Estimates from a network trained on simulations.

amorphous In58Al29Ga13 oxide by ML-r²SCAN (remark: a learned potential made the glass) => static dielectric constant 13.4
BaCaGa₄O₈ (Imm2, no. 44) by ML-HSE => electronic permittivity 3.17
Ge2TeO (Pm), Si on Ge's site by ML-HSE (remark: further charges may be stable) => transition level above valence band (+1/0) 0.04 eV
Al(111) bonded to rock salt-structured ZrN(110) by ML-r²SCAN+rVV10 (remark: this method failed a lab check) => work of separation 2.74 J/m²
Li₂₆YAu₂₇ (Pm-3m, no. 221) by ML-r²SCAN => bulk modulus 66 GPa
Y₃Pt₂N₄ (C2/m, no. 12), (3 1 -1) face by ML-r²SCAN => work function 3.50 eV
LiAgInKTe₄ (I-4, no. 82), neutral missing Te atom, Te-rich by ML-r²SCAN+rVV10 => formation energy 1.00 eV
cobalt oxyhydroxide (R3m, no. 160), (11-20) face, from the bulk band edges by ML-r²SCAN => ionization energy 5.58 eV